ML estimates for possibly hypothetical materials

| Formula | Symmetry | System | Functional | Remark | Result |
|---|---|---|---|---|---|
| MgAuInS2 | C2 | - | ML-r2SCAN | - | density 5.57 g/cm³ |
| Ti6GaFeB15Rh2 | P2/m | - | ML-r2SCAN | - | resistivity times mean free path 22.3 ×10⁻¹⁶ Ω m² |
| HF3 | P-1 | - | ML-HSE06+D3 | - | predicted least direct gap 7.68 eV |
| Y6UO12 | R-3 | rhodium atom occupying an yttrium lattice site, in the growth limit that most favours this defect | ML-r2SCAN with HSE06 band edges | further charges may be stable | formation energy with Fermi level at valence band top (charge 0) 1.81 eV |
| Sc2Co4BeSi | P4/mmm | - | ML-r2SCAN | - | reflectance (dip in reflectance) 43.3 % |
| Pd3MnTe4 | P-3m1 | - | ML-r2SCAN | - | states at Fermi level 0.458 per eV per atom |
| Sr2ScRuO6 | C2/m | - | ML-r2SCAN | - | predicted gap slope with log volume 0.76 eV |
| PdPt3S8 | R-3m | - | ML-r2SCAN+rVV10 | - | formation energy with spin-orbit coupling -0.40 eV/atom |